Estimated by a model fitted to DFT

compound  space group  system  method  remark  result
monoclinic HfO2  P21/c  Si_Hf-K_i pair  estimated HSE06  shallow levels aren't counted  E(+1/0) − E_VBM 4.53 eV
θ-Al2O3  -  Te_O substitutional defect directly beside the Al monovacancy  surrogate HSE06  shallow levels aren't counted  energy of the +3/+1 transition above the valence band top 1.46 eV
4H-SiC  -  nearest-neighbor pair of Be on the Si site and Ag in place of one Si atom  ML-HSE06  shallow levels aren't counted  E(-2/-3) − E_VBM 1.84 eV
diamond  -  one B atom in place of a host C atom next to the H interstitial  estimated HSE06  shallow levels aren't counted  -1/-2 charge-state transition energy above the VBM 5.05 eV
BN  F-43m  single F atom replacing N as a nearest neighbour of the Na_B substitutional defect  ML-HSE06  shallow levels aren't counted  ε(-1/-2) above the valence band maximum 5.16 eV
A-La2O3  -  substitutional Zr on the La sublattice next to a Mn interstitial  ML-predicted HSE06  shallow levels aren't counted  transition level above valence band (+5/+4) 1.32 eV